Provenance: each value below was estimated by a machine-learned model emulating the named method, and none was calculated or measured. Some random noise has been added.

Result for Sb on Si (001) with Se substituting for Si at the interface (remark: an idealized interface), ML-r²SCAN level, dopant segregation energy: -1.26 eV.
As for a single Na interstitial where Pt2Si meets Si (110) (remark: an idealized interface), the segregation energy (negative when the best interface site is more stable than a site inside the semiconductor) with ML-r²SCAN comes out at -1.0 eV.
For an interface between RhO2 (relaxed from COD 1538934) and Si (110) containing a single Cr interstitial (remark: an idealized interface), the ML-r²SCAN interface segregation energy (lowest-energy interface site minus semiconductor bulk site) is -0.97 eV.
Next is the B_i defect in the interfacial region of Nb/Si (110) (remark: an idealized interface), where ML-r²SCAN puts the solute segregation energy (energy with the dopant at its preferred interface site less that with it in the semiconductor) at -3.2 eV.
For reference, the ML-r²SCAN dopant segregation energy (positive if the dopant prefers the semiconductor interior to every interface site) for the Co_i defect at the interface of Ge (110) with an overlayer of Sc (remark: an idealized interface) is -2.1 eV.
